Provenance: each value below was estimated by a machine-learned model emulating the named method, and none was calculated or measured. Some random noise has been added.

Using ML-predicted r2SCAN, we find that the relaxed separation work for TiAl(101) bonded to β-YF3-type YF3(010) with N at 5.4 atoms per nm² in between (remark: not checked against measurements) is 0.7 J/m2.
ML-predicted r2SCAN | the amorphous Nb0.9Ti0.1O2.45/SiGe(001) interface with the Pt interstitial (remark: an idealized interface; a learned potential made the glass) | minimum segregation energy (interface minus semiconductor interior, at the most favourable site) | about -1.0 eV
For the 1NN complex of interstitial Cu with the P-on-O substitution in fluorite CeO2 (remark: all defects neutral), the binding energy at the ML-predicted HSE06 level of theory is 2.7 eV.
With exchange and correlation described by ML-predicted HSE06, the binding energy (separated minus paired, all defects neutral) for substitutional Br on the Si site adjacent to the Ca_Ge substitutional defect in SiGe, ordered as zinc blende (the real alloy is random) is 3.17 eV.
Estimated neutral-pair binding energy (positive when the pair is more stable than its separate neutral parts) for a pair of adjacent defects in Si (Fd-3m) comprising an extra Sc atom between lattice sites and substitutional Mn on the Si site (ML-predicted HSE06): 2.11 eV.
The table lists the ML-predicted r2SCAN interface segregation energy (referenced to the dopant inside the semiconductor, negative if the best interface site attracts it) for interstitial vanadium at the interface of CuGa2 on Si(111) (remark: an idealized interface) as -0.9 eV.
